Estimated by a model fitted to DFT

Al on Hf's site next to As on O's site in monoclinic HfO2 in P21/c was studied in estimated HSE, where its pairing energy (Al_Hf^{-} + As_O^{5+} → (Al_Hf-As_O)^{4+}, positive means attraction) equals 3.75 eV.